These calculated values have been blurred a little, so none is exact

Q: What does approximate HSE give for B on Si's site next to C on Si's site in 4H-SiC [P63mc]?
A: The trap level E$_t$ − E$_v$ (+1/0) is 0.12 eV.

Q: What does approximate HSE give for the O-Ti pair (O$_{N}$–Ti$_{Al}$) in Al1 N1?
A: The trap depth E$_c$ − E$_t$ (+1/0) is 1.45 eV.

Q: What does approximate HSE give for Cl on O's site next to Ta on Zr's site in monoclinic ZrO2 [P21/c]?
A: The trap level E$_t$ − E$_v$ (+2/+1) is 4.52 eV.

Task: estimate the approximate HSE result for the In-S pair (In$_{Ga}$–S$_{O}$) in β-Ga$_2$O$_3$ [C2/m, #12] (remark: In_Ga–S_O(+4) may not be converged).
Answer: trap depth E$_c$ − E$_t$ (+4/+2) 3.16 eV

Q: What does approximate HSE give for N on O's site next to Sc on Hf's site in HfO2 [Pca21]?
A: The E$_b$ (energy cost of separating the pair) for (N$_{O}$–Sc$_{Hf}$)$^{-2}$ from N$_{O}^{-1}$ + Sc$_{Hf}^{-1}$ is -0.4 eV.

Task: estimate the approximate HSE result for the vacancy-vacancy pair (V$_{O}$–V$_{O}$) in Hf1 O4 Zr1 [Pc, #7] (ordered mixed crystal).
Answer: trap level E$_t$ − E$_v$ (0/-2) 5 eV

Q: What does approximate HSE give for the As-H pair (As$_{Si}$–H$_{i}$) in α-quartz SiO$_2$ [P3$_2$21, #154]?
A: The E$_b$ (energy cost of separating the pair) for (As$_{Si}$–H$_{i}$)$^{-2}$ from As$_{Si}^{-1}$ + H$_{i}^{-1}$ is -0.16 eV.

Task: estimate the approximate HSE result for the F-N pair (F$_{O}$–N$_{O}$) in α-Al$_2$O$_3$ [R-3c, #167].
Answer: trap level E$_t$ − E$_v$ (+1/0) 2.56 eV

Q: What does approximate HSE give for the Li-vacancy pair (Li$_{Ga}$–V$_{N}$) in Ga1 N1?
A: The E$_b$ (energy cost of separating the pair) for (Li$_{Ga}$–V$_{N}$)$^{-1}$ from Li$_{Ga}^{-2}$ + V$_{N}^{+1}$ is 1.37 eV.

Q: What does approximate r²SCAN give for Ge interstitial migration in diamond-cubic C (charge state +2)?
A: The migration barrier for 3D percolation is 5.22 eV.

Task: estimate the approximate HSE result for the C-Si pair (C$_{B}$–Si$_{B}$) in h-BN [P6$_3$/mmc, #194].
Answer: trap level E$_t$ − E$_v$ (+2/+1) 2.49 eV